- R-3m Pt3Te4(0001) on R-3m BaNiF6(11-20): ML-r2SCAN+rVV10 with HSE06 band edges (remark: this method failed a lab check) φBn 0.49 eV
- hexagonal HfB2(10-11)/rhombohedral MgPdF6(01-12) interface: ML-r2SCAN+rVV10 with HSE06 band edges (remark: this method failed a lab check) φBn 0.94 eV